Surrogate-model predictions

ML-HSE06 gives a B–Cu defect pair (B_Si–Cuᵢ) in low quartz (SiO₂) a binding energy E_b (positive = bound) for B_Si⁻ + Cuᵢ⁻ → (B_Si–Cuᵢ)²⁻ of -0.35 eV.